Surrogate-model predictions

formula & method & remark & work of separation [J/m²] \\
\hline
Fm-3m Rh(111) on I41/a BaWO4(101) & ML-r2SCAN+rVV10 & this method failed a lab check: work of separation & 0.7 \\
Pmn2₁ AgCu₂PS₄(010) with a P4/mmm NbIr(110) overlayer & ML-r2SCAN+rVV10 & this method failed a lab check: work of separation & 2.5 \\
Fm3̄m Al(111) with a Fm3̄m La(100) overlayer & ML-r2SCAN+rVV10 & - & 2.1 \\
Cmcm AgCuS(100) with a P6₃/mmc Ru(101̄1) overlayer & ML-r2SCAN+rVV10 & this method failed a lab check: work of separation & 3 \\
P4₂/mnm MoO₂(100) with a Fm3̄m CoSi₂(110) overlayer & ML-r2SCAN+rVV10 & - & 1.9 \\
C2/m Sc₂Si₂O₇(110) with an I4/mmm In(110) overlayer & ML-r2SCAN+rVV10 & this method failed a lab check: work of separation & 0.4 \\
R3̄m CdCN₂(011̄2) with a P6₂22 CrSi₂(101̄0) overlayer & ML-r2SCAN+rVV10 & - & 1.5 \\
Fm-3m CdO(100) on P42/mnm FeF2(110) & ML-r2SCAN+rVV10 & - & 1 \\
P63/mmc Hf(0001) on R3c BiAlO3(11-20) & ML-r2SCAN+rVV10 & this method failed a lab check: work of separation & 4.3 \\
Pnma PdGe(011) with a P6₃/mmc MnBi(101̄0) overlayer & ML-r2SCAN+rVV10 & - & 1.6 \\
Im-3m Ta(111) on Pm-3m NbIr3(111) & ML-r2SCAN+rVV10 & - & 4.9 \\
R3̄m Ca₂AsI(0001) with a R3̄m Bi(0001) overlayer & ML-r2SCAN+rVV10 & this method failed a lab check: work of separation & 0.2 \\
F4̄3m CuI(100) with an I4/mmm Pt₂Si(100) overlayer & ML-r2SCAN+rVV10 & this method failed a lab check: work of separation & 1.1 \\
R3̄m Ba₃P₂O₈(0001) with a R3̄m PtCoO₂(011̄2) overlayer & ML-r2SCAN+rVV10 & this method failed a lab check: work of separation & 0.5 \\
CuAu(101) on BeAl2O4(100) (olivine structure) & ML-r2SCAN+rVV10 & this method failed a lab check: a work of adhesion's change between two substrates & 1.3 \\
F4̄3m ScPtSb(110) with a Cmcm FeAl₆(001) overlayer & ML-r2SCAN+rVV10 & this method failed a lab check: work of separation & 2 \\
Immm Sr₂PdO₃(001) with a P6₃/mcm Zr₅Si₃(0001) overlayer & ML-r2SCAN+rVV10 & this method failed a lab check: work of separation & 1.9 \\
P-3m1 La2O2Se(0001) on Fmmm Cs2P3(111) & ML-r2SCAN+rVV10 & - & 0.3 \\
P4/mmm FePt(101) with a Pm3̄m VTc(110) overlayer & ML-r2SCAN+rVV10 & - & 4.6 \\
Fm3̄m Ir(100) with a P4/mmm Ba₂Nb₅O₉(001) overlayer & ML-r2SCAN+rVV10 & - & 2.7 \\
Pm3̄m LuPd(110) with a Pnma TiSi(210) overlayer & ML-r2SCAN+rVV10 & - & 2.5 \\
Fm3̄m SrS(100) with an Im3̄m Li(111) overlayer & ML-r2SCAN+rVV10 & this method failed a lab check: work of separation & 0.6 \\
NiAl(110)/scheelite-structured LiYF₄(112) & ML-r2SCAN+rVV10 & this method failed a lab check: a work of adhesion's change between two substrates & 0.5 \\
Pmc2₁ InGaN₂(010) [wurtzite (10-10)] with a P4/mmm CoPt(001) overlayer & ML-r2SCAN+rVV10 & this method failed a lab check: work of separation & 2.7 \\